Values estimated by a neural network (not simulated directly):

According to ML-HSE06 with spin–orbit coupling, the InAs1−xSbx (x = 0.0625)/InxAl1−xP (x = 0.75) heterojunction, pseudomorphic on In0.375Al0.625As(001) (remark: this method failed a lab check) has a hole barrier from the first layer into the second of 0.85 eV.
According to ML-HSE06 with spin–orbit coupling, the In0.3125Ga0.6875As0.9375Sb0.0625/InxAl1−xAs (x = 0.0625) heterojunction, pseudomorphic on In0.625Al0.375As(001) (remark: this method failed a lab check) has a hole barrier from the first layer into the second of 0.48 eV.
At the ML-HSE06 with spin–orbit coupling level, the InxGa1−xAs (x = 0.8125)/InxAl1−xP (x = 0.25) heterojunction, pseudomorphic on In0.9625Ga0.0375P(001) (remark: this method failed a lab check) shows a hole barrier from the first layer into the second of 0.67 eV.
According to ML-HSE06 with spin–orbit coupling, the Si1−xGex (x = 0.3125)/Si1−xGex (x = 0.5) heterojunction, pseudomorphic on AlAs0.5625Sb0.4375(001) (remark: this method failed a lab check) has a hole barrier from the first layer into the second of -0.08 eV.